The ML-estimated C_11 of IrSi2 is close to 250 GPa.
ML-estimated elastic stiffness c_11 (PtW2O8): 177 GPa